Estimates, from a fitted model

For each compound: ML-estimated bulk modulus [GPa]; ML-estimated thermal conductivity κ [W/mK]; ML-estimated mean atomic volume [Å³]; ML-estimated Debye θ [K]; ML-estimated T_m [K]
Nb3B | 222, 30.1, 14.84, 451, 2300
ScTaO4 | 195, 5.1, 11.54, 510, 2300
Zn3In4Sn [I4/mmm] | 48.7, 63, 22.1, 169, 450
Dy2SrEu2O7 | 132, 2.89, 14.49, 381, 2300
Ir3PdPt4 | 294, 71, 14.54, 304, 2000
Ga0.1Mo0.9 [Im-3m] | 252, 49.0, 15.36, 437, 2400
Ta0.96Nb0.04C0.94 | 345, 52, 11.02, 596, 4000
Ca4Tb2Fe2Mo2S15 | 55, 1.23, 21.9, 286, 1400
Ta0.43W0.57Si | 233, 18.1, 14.49, 409, 2300
Ta2AlO | 236, 14.3, 13.79, 323, 2200
Mg3Ni4Si4 | 124, 43.8, 14.22, 482, 1400
CoN3 | 107, 20.6, 10.31, 533, 840
Ta2AlH | 174, 33.5, 13.44, 365, 1800
K2SeI6 | 14.0, 0.497, 39.9, 113, 660
Fe0.03Ir0.97 | 348, 96, 14.15, 403, 2500
Mn2IrRh2 | 188, 38.6, 14.01, 374, 1900
Tl9In3B2Se6S6 | 25.7, 0.410, 26.6, 133, 830
RbSiF4 | 20.8, 1.29, 16.24, 243, 570
Na2AlGaH8 | 15.6, 2.58, 12.31, 334, 470
Co0.9Pd0.1 | 183, 79, 11.62, 423, 1600
Ba6PbO8 | 77, 1.25, 19.87, 274, 1800
NaAl0.9Fe0.1Ge2O6 | 118, 5.1, 11.09, 561, 1500
TiPtO4 | 233, 12.3, 10.70, 488, 1700
Ca2GeTe4Pb | 33.3, 0.69, 31.3, 182, 1200
NaCaF3 | 57, 3.66, 13.81, 465, 1300
Sr2Gd2Ti2Sn2O13 | 160, 1.85, 12.57, 484, 2000
Sc4N2Te2O | 84, 3.89, 18.08, 329, 1900
Al0.8Co6.0672Ni0.2528W0.88 | 218, 17.4, 11.48, 467, 1600
Zn0.74Ca0.18Co0.08Al1.8308Mn0.1592O4 | 205, 5.5, 9.64, 735, 1900
ZrCd | 89, 29.4, 21.5, 261, 1400
La4AgGe2I5 | 26.5, 0.66, 35.9, 160, 1300
Ta2AsC | 258, 27.9, 13.91, 416, 2700